Estimates for ideal, clean interfaces

formula & functional & remark & result \\
\hline
Pm-3m TbMg(100) on Pmmn Cu3Al(001) & ML-r2SCAN+rVV10 & - & work per unit area to separate the interface into two free surfaces 2.72 J/m² \\
cubic Mo(111) on a cubic Si(110) substrate & ML-r2SCAN+rVV10 & this method failed a lab check: work of separation & work per unit area to separate the interface into two free surfaces 3.89 J/m² \\
cubic LaMg₂(100) on a hexagonal Tm(0001) substrate & ML-r2SCAN+rVV10 & - & work per unit area to separate the interface into two free surfaces 2.1 J/m² \\
cubic Na(110) on a cubic Mo(100) substrate & ML-r2SCAN+rVV10 & - & work per unit area to separate the interface into two free surfaces 1.25 J/m² \\
tetragonal LuVO₄(100) on a hexagonal CdS(101̄0) substrate & ML-r2SCAN+rVV10 & - & work per unit area to separate the interface into two free surfaces 0.4 J/m² \\
rhombohedral Bi₄Se₃(0001) on a rhombohedral PdCoO₂(011̄5) substrate & ML-r2SCAN+rVV10 & - & work per unit area to separate the interface into two free surfaces 1.44 J/m² \\
cubic ZrN(100) on a cubic Co₂MnGe(110) substrate & ML-r2SCAN+rVV10 & - & work per unit area to separate the interface into two free surfaces 2.75 J/m² \\
cubic LaBi(100) on a cubic HfRu(100) substrate & ML-r2SCAN+rVV10 & - & work per unit area to separate the interface into two free surfaces 3.19 J/m² \\
monoclinic Ta₂Te₃(201̄) on a hexagonal TaSi₂(101̄1) substrate & ML-r2SCAN+rVV10 & - & work per unit area to separate the interface into two free surfaces 0.78 J/m² \\
cubic YRh₂(110) on a cubic NbN(100) substrate & ML-r2SCAN+rVV10 & - & work per unit area to separate the interface into two free surfaces 2.69 J/m² \\
Pm-3m SrZrO3(110) on Pm-3m BaZrO3(100) & ML-r2SCAN+rVV10 & - & work per unit area to separate the interface into two free surfaces 1.23 J/m² \\
P42/mnm MgH2(100) on P4mm BaTiO3(100) & ML-r2SCAN+rVV10 & - & work per unit area to separate the interface into two free surfaces 1.04 J/m² \\
tetragonal TiAl₃(101) on a cubic LaBi(100) substrate & ML-r2SCAN+rVV10 & - & work per unit area to separate the interface into two free surfaces 1.52 J/m² \\
monoclinic Ta₂O₅(100) on a rhombohedral Sb₂Te₂Se(0001) substrate & ML-r2SCAN+rVV10 & - & work per unit area to separate the interface into two free surfaces 0.3 J/m² \\
cubic ThN(100) on an orthorhombic ZrSi₂(010) substrate & ML-r2SCAN+rVV10 & - & work per unit area to separate the interface into two free surfaces 3.78 J/m² \\
P-6m2 NbN(10-10) on I-42d CuAlTe2(110) & ML-r2SCAN+rVV10 & this method failed a lab check: work of separation & work per unit area to separate the interface into two free surfaces 0.73 J/m² \\
orthorhombic ZrGe₂(021) on a hexagonal MnSb(101̄0) substrate & ML-r2SCAN+rVV10 & - & work per unit area to separate the interface into two free surfaces 1.55 J/m² \\
cubic Sr₃SnO(110) on a hexagonal Ti₅Si₃(101̄0) substrate & ML-r2SCAN+rVV10 & - & work per unit area to separate the interface into two free surfaces 1.53 J/m² \\
cubic BaZrO₃(100) on a rhombohedral KSmS₂(101̄4) substrate & ML-r2SCAN+rVV10 & - & work per unit area to separate the interface into two free surfaces 1.37 J/m² \\
tetragonal Ta₂Ni(110) on a tetragonal Nd₂O₂Te(103) substrate & ML-r2SCAN+rVV10 & this method failed a lab check: work of separation & work per unit area to separate the interface into two free surfaces 2.11 J/m² \\
cubic HfO₂(110) on a tetragonal CaZnF₄(001) substrate & ML-r2SCAN+rVV10 & - & work per unit area to separate the interface into two free surfaces 1.37 J/m² \\
cubic Nb(110) on an orthorhombic V₃B₄(112) substrate & ML-r2SCAN+rVV10 & - & work per unit area to separate the interface into two free surfaces 5.2 J/m² \\
P63/mmc Ti2AlC(0001) on Pm-3m LaCd(100) & ML-r2SCAN+rVV10 & - & work per unit area to separate the interface into two free surfaces 2.78 J/m² \\
WSi₂(110)–Ag(001) interface & ML-r2SCAN+rVV10 & this method has passed no lab check, and failed one on pairs that react & reversible work per unit area to separate the interface into two free surfaces 2.28 J/m² \\
I4/mmm ZrAl3(001) on P63/mmc MnSb(10-10) & ML-r2SCAN+rVV10 & - & work per unit area to separate the interface into two free surfaces 1.83 J/m² \\
hexagonal LiPd(101̄0) on a hexagonal MnTe(101̄0) substrate & ML-r2SCAN+rVV10 & this method failed a lab check: work of separation & work per unit area to separate the interface into two free surfaces 1.68 J/m² \\
hexagonal Hf(0001) on an orthorhombic AlGaN₂(100) [wurtzite (11-20)] substrate & ML-r2SCAN+rVV10 & this method failed a lab check: work of separation & work per unit area to separate the interface into two free surfaces 3.25 J/m² \\
tetragonal BaNb₇O₉(001) on a hexagonal C(0001) substrate & ML-r2SCAN+rVV10 & - & work per unit area to separate the interface into two free surfaces 0.78 J/m² \\
hexagonal Hf(101̄1) on a rhombohedral Bi₂Te₃(0001) substrate & ML-r2SCAN+rVV10 & this method failed a lab check: work of separation & work per unit area to separate the interface into two free surfaces 2.1 J/m² \\
cubic Al(111) on an InSe(0001) [P6₃/mmc] substrate & ML-r2SCAN+rVV10 & this method failed a lab check: work of separation & work per unit area to separate the interface into two free surfaces 0.36 J/m² \\
P63/mmc Ti(0001) on R-3c NdAlO3(0001) & ML-r2SCAN+rVV10 & this method failed a lab check: work of separation & work per unit area to separate the interface into two free surfaces 2.53 J/m² \\
cubic ZrOS(110) on a cubic GaN(110) substrate & ML-r2SCAN+rVV10 & - & work per unit area to separate the interface into two free surfaces 1.33 J/m² \\